A fitted model's guesses for real and hypothetical materials:

With ML-r²SCAN, we obtain for tetragonal Y2AgSb3 (P-4m2) a minimum unscreened ħω_p over polarizations of 2.2 eV.
With ML-r²SCAN, we obtain for Sc2Mg3Pd2 (C2/m) a luminous transmittance of a 10 nm thick film of 36 %.
With ML-r²SCAN, we obtain for Ga4Fe4Co3Ru4Rh (Pmmm) a R at λ = 550 nm of 56 %.
Calculations on orthorhombic CaRu2Al10 (Cmcm) with ML-r²SCAN yield a C44 of 74 GPa.
Calculations on CuPt2Au (P4/mmm) with ML-r²SCAN yield an unscreened free-electron (Drude) plasma energy of 7.1 eV.
Calculations on rhombohedral BaCo(AsO4)2 (R-3) with ML-r2SCAN+U yield a valence-band hole effective mass within the ab plane of 6 mₑ.
With ML-r²SCAN, we obtain for tetragonal LaSbO4 (I4_1/amd) a valence-band hole effective mass within the ab plane of 4 mₑ.
With ML-r2SCAN+rVV10, we obtain for NdSeI (Pnma) (remark: 4f levels left out) an estimated volume deformation potential of the minimum direct band gap of 2.1 eV.
With ML-r²SCAN, we obtain for monoclinic TiGe2O6 (210) (P2) an occupied surface-state level above the bulk VBM of 0.46 eV.
With ML-r²SCAN, we obtain for monoclinic Sr2Cu(PO4)2 (C2/m) a zone-center wavenumber νLO of the highest longitudinal mode of 1179 cm⁻¹.
Calculations on amorphous phosphorus niobium zirconium oxide (Nb/(P+Nb+Zr) = 0.2, Zr/(P+Nb+Zr) = 0.13) with ML-r2SCAN with HSE06's shift (remark: a learned potential made the glass; this method failed a lab check) yield a n(633 nm) of 1.75.
With ML-r2SCAN with HSE06 band edges, we obtain for a La3Se4 contact to GaN(0001) (remark: this method failed a lab check) a ΦBp of 3.1 eV.
Calculations on monoclinic Mn3Al2O8 (C2/m) with ML-r2SCAN+U yield a fractional change in magnetic moment per fractional change in volume of 0.3.
With ML-r²SCAN, we obtain for orthorhombic Rb3FeF6 (Pna2_1) an ionic contribution to the dielectric constant of 5.
Calculations on fluorite-type HgF2(110) grown on chalcopyrite AgAlTe2(101), fit 2 with ML-r2SCAN+rVV10 yield an interface dipole barrier of 0.3 eV.
Calculations on tetragonal CrMn7 (P4/mbm) with ML-r²SCAN yield a C66 of 72 GPa.
With ML-r2SCAN+U, we obtain for orthorhombic Ce3EuO4F4 (Pmm2) a total density of states (TDOS) at EF of 1.1 per eV per atom.
With ML-HSE06, we obtain for orthorhombic Fr4SrCaPo4 (I222) an estimated minimum direct band gap of 2.3 eV.
Calculations on monoclinic CrNi3Sb4 (P2/m) with ML-r²SCAN (remark: probably metallic, and in good metals electrons carry most of the heat) yield a minimal lattice thermal conductivity (k_min) of 0.75 W/(m·K).
Calculations on orthorhombic Ra3Al5Ni5O16 (Cmcm) with ML-r2SCAN and HSE06 yield a reflectance R (hν < Eg) of 0.11.
Calculations on an As dopant on a Ge site (AsGe) in monoclinic BaGa2Ge2O8 (P2_1/c) (under the most favorable growth conditions for the defect) with ML-r2SCAN with HSE06 band edges (remark: further charges may be stable) yield an E_f(q = +1, EF = E_VBM) of -2.9 eV.
With ML-r2SCAN shifted to the HSE06 gap, we obtain for GaAsSe3 (Cmc21) a limiting efficiency of a 0.5-micrometre-thick solar cell based on the direct absorption spectrum of 19 %.
Calculations on tetragonal LiNaIn2Br8 (I-4m2) with ML-r2SCAN+rVV10 yield a valence-band hole effective mass within the ab plane of 3.0 mₑ.
Calculations on orthorhombic LaMgCu2Ni2Pt (Pmmn) with ML-r²SCAN yield an ε2 at 1 eV excluding the intraband (Drude) term of 41.